Estimated by a model fitted to DFT

α-Al2O3 (R-3c), substitutional strontium on the aluminum sublattice next to an aluminum vacancy
functional: ML-predicted HSE06
binding energy, neutral complex from neutral partners: 2.31 eV

quartz (SiO2) (P3221), Ga replacing a Si atom next to Sr replacing a Si atom
functional: ML-predicted HSE06
charge-conserving binding energy for Ga_Si(-1) + Sr_Si(0) → Ga_Si–Sr_Si(-1): 1.08 eV

wurtzite GaN, one Cd atom in place of a host Ga atom next to interstitial Cu
functional: ML-estimated HSE06
binding energy (positive if they attract) (Cd_Ga(-1) + Cu_i(+2) → Cd_Ga–Cu_i(+1)): 1.32 eV

In0.5Ga0.5As, with In and Ga in alternate (001) planes (the real alloy is mostly random), Li atom occupying a Ga site paired with Si in place of one In atom
functional: ML-predicted HSE06
binding energy (positive if they attract) (Li_Ga(-1) + Si_In(+1) → Li_Ga–Si_In(0)): 0.5 eV

zinc-blende ZnSe, C_int in the +2 charge state
functional: ML-predicted r2SCAN
energy barrier for diffusion (excluding formation): 0.84 eV

diamond cubic Si (Fd-3m), Al on Si's site next to Pd on Si's site
functional: ML-HSE06
binding energy (positive if they attract) (Fermi level at the conduction band's bottom): 0.29 eV

4H-SiC, one B atom in place of a host C atom paired with the Ge_C substitutional defect at nearest-neighbour distance
functional: surrogate HSE06
stabilization energy of the pair in B_C(-1) + Ge_C(0) → B_C–Ge_C(-1): 0.03 eV

monoclinic ZrO2, single N interstitial immediately neighbouring the Sn-on-Zr substitution
functional: ML-HSE06
remark: shallow levels aren't counted
position of the +2/+1 level above the VBM: 2.03 eV